Task: estimate the ML-r²SCAN+U result for a neutral O vacancy in SrTi4O9 [P2/c] (O-rich).
Answer: defect formation energy 5.14 eV

Q: What does ML-r2SCAN meta-GGA give for amorphous aluminum tantalum silicon oxide (Al0.56Ta0.29Si0.15O1.865) (remark: a learned potential made the glass)?
A: The estimated bandgap energy with band tails included is 3.86 eV.

Q: What does ML-r2SCAN meta-GGA give for Cu1 Ga1 La4 [P21/m, No. 11]?
A: The G-modulus is 13.9 GPa.

Q: What does ML-r2SCAN meta-GGA give for an YZn/GaSb(001) Schottky contact?
A: The specific interfacial energy is -0.86 J m⁻².